Predictions of a model fitted to DFT for known or invented materials.

We ran ML-DFT-r2SCAN on Sc4IrCu2In (R-3m) and found that its G is 43.7 GPa.